Values estimated by a neural network for real and hypothetical materials (not calculations):

ML-r2SCAN gives Ca2GaAsSe2S2 [C2] an averaged LO-phonon energy E_LO of 27.2 meV.
ML-r2SCAN gives CaGe(SO4)3 [R3c] a Θ_D from the first moment of the phonon DOS of 1004 K.
ML-r2SCAN predicts that CaY3Si20 [Immm] has an E_ZPE of 46.6 meV per atom.
ML-r2SCAN gives Mg4ScAg5 [R3m] a R(550 nm) of 64.5 %.
ML-r2SCAN predicts that Si2Sn2PoRh4Se [P6_3/mmc] has an interband ε_2 at 3 eV of 13.1.
ML-r2SCAN gives Rh8Sn [I4/mmm] an absorption cross section per unit volume of a small sphere in water from 700 to 1350 nm of 2.07 μm²/μm³.
ML-r2SCAN gives Cu3SnGe2Ru6 [Cmm2] a R(550 nm) of 55.0 %.
ML-r2SCAN predicts that Ca4Mg4Ag5Mo2Ru5 [P4/mmm] has a lightness (L*) of 81.0.